Estimates for ideal, clean interfaces

When P212121 BeO2H2(011) on Fm-3m Li2Te(111) is calculated with estimated r2SCAN+rVV10, the work of separation is 0.51 J/m^2. When cubic scandium monosulfide (100) on a cubic strontium manganite (110) substrate is calculated with estimated r2SCAN+rVV10 (remark: this method failed a lab check: work of separation), the work of separation is 2.04 J/m^2. When hexagonal Nb₅N₆ (101̄0) on an orthorhombic Sr₂Sn (100) substrate is calculated with estimated r2SCAN+rVV10 (remark: this method failed a lab check: work of separation), the work of separation is 2.42 J/m^2. We ran estimated r2SCAN+rVV10 on orthorhombic SrSn (010) on a cubic potassium hexachloroplatinate (110) substrate (remark: this method failed a lab check: work of separation) and found that its work of separation is 1.5 J/m^2. We ran estimated r2SCAN+rVV10 on P-3m1 Ag2F(01-11) on Fd-3m Ti2C(100) and found that its work of separation is 2.75 J/m^2. We ran estimated r2SCAN+rVV10 on orthorhombic copper germanium telluride (010) on a bcc chromium (100) substrate and found that its work of separation is 1.8 J/m^2. When cubic scandium dodecaboride (110) on a tetragonal pentaniobium trisilicide (110) substrate is calculated with estimated r2SCAN+rVV10, the work of separation is 4.54 J/m^2. We ran estimated r2SCAN+rVV10 on Pbcn W2C(101) on Pm-3m SrMg(110) and found that its work of separation is 2.58 J/m^2. When orthorhombic nickel monosilicide (001) on an orthorhombic CsCuO (100) substrate is calculated with estimated r2SCAN+rVV10 (remark: this method failed a lab check: work of separation), the work of separation is 1.48 J/m^2. We ran estimated r2SCAN+rVV10 on Pm-3m TmMg(100) on Pnma ZrGe(110) and found that its work of separation is 2.63 J/m^2. We ran estimated r2SCAN+rVV10 on tetragonal Ta₂Ni (211) on a cubic lithium selenide (110) substrate (remark: this method failed a lab check: work of separation) and found that its work of separation is 1.37 J/m^2. We ran estimated r2SCAN+rVV10 on orthorhombic scandium digermanide (021) on a hexagonal silicon nitride (101̄0) substrate (remark: this method failed a lab check: work of separation) and found that its work of separation is 1.9 J/m^2. We ran estimated r2SCAN+rVV10 on rhombohedral Bi₃Se₄ (0001) on an A15 Nb₃Te (100) substrate and found that its work of separation is 2.61 J/m^2. When orthorhombic perovskite SRO (010) on a hexagonal iron monostannide (101̄0) substrate is calculated with estimated r2SCAN+rVV10, the work of separation is 2.14 J/m^2. When hexagonal holmium (0001) on a hexagonal tungsten disulfide (0001) substrate is calculated with estimated r2SCAN+rVV10 (remark: this method failed a lab check: work of separation), the work of separation is 1.51 J/m^2. We ran estimated r2SCAN+rVV10 on monoclinic Pt₃Si (110) on a tetragonal CoPt (001) substrate and found that its work of separation is 4.27 J/m^2. When α-Ta (110) on a cubic MgAu (100) substrate is calculated with estimated r2SCAN+rVV10, the work of separation is 3.31 J/m^2. We ran estimated r2SCAN+rVV10 on I4/mmm Ca4Sb2O(001) on I-4 BAsO4(100) and found that its work of separation is 0.64 J/m^2. We ran estimated r2SCAN+rVV10 on α-W (110) on a β-Ta₂N (0001) substrate and found that its work of separation is 6.68 J/m^2. When Fd-3m Fe3O4(100) on I-42d ZnSnAs2(100) is calculated with estimated r2SCAN+rVV10 (remark: this method failed a lab check: work of separation), the work of separation is 1.09 J/m^2. When cubic V₃Sn (100) on a cubic scandium trialuminide (111) substrate is calculated with estimated r2SCAN+rVV10, the work of separation is 2.84 J/m^2. When cubic barium zirconate (100) on a cubic zinc selenide (110) substrate is calculated with estimated r2SCAN+rVV10, the work of separation is 0.63 J/m^2. We ran estimated r2SCAN+rVV10 on I-42d CuAlSe2(101) on I-42d CuGaS2(101) and found that its work of separation is 1.7 J/m^2. We ran estimated r2SCAN+rVV10 on pyrite-type palladium diantimonide (100) on a hexagonal niobium nitride (101̄2) substrate and found that its work of separation is 2.72 J/m^2. When orthorhombic Y₃Ge₄ (001) on a β-NaN₃ (112̄0) substrate is calculated with estimated r2SCAN+rVV10 (remark: this method failed a lab check: work of separation), the work of separation is 0.75 J/m^2. When cubic Laves phase HfMo₂ (111) on a cubic LaZn (111) substrate is calculated with estimated r2SCAN+rVV10, the work of separation is 3.82 J/m^2. When orthorhombic scandium monogermanide (001) on a spinel magnesium orthogermanate (111) substrate is calculated with estimated r2SCAN+rVV10 (remark: this method failed a lab check: work of separation), the work of separation is 2.25 J/m^2. When rhombohedral indium monoselenide (0001) on a tetragonal copper indium diselenide (101) substrate is calculated with estimated r2SCAN+rVV10, the work of separation is 0.19 J/m^2. We ran estimated r2SCAN+rVV10 on B2 TiTc (110) on a B2 HoMg (110) substrate and found that its work of separation is 3.09 J/m^2. We ran estimated r2SCAN+rVV10 on cubic potassium bromide (100) on an orthorhombic silver thiophosphate (100) substrate and found that its work of separation is 0.34 J/m^2. We ran estimated r2SCAN+rVV10 on B2 PrMg (110) on a rhombohedral calcium cyanamide (112̄0) substrate (remark: this method failed a lab check: work of separation) and found that its work of separation is 0.91 J/m^2. When tetragonal ditantalum boride (101) on an orthorhombic lanthanum gallate (100) substrate is calculated with estimated r2SCAN+rVV10 (remark: this method failed a lab check: work of separation), the work of separation is 3.02 J/m^2.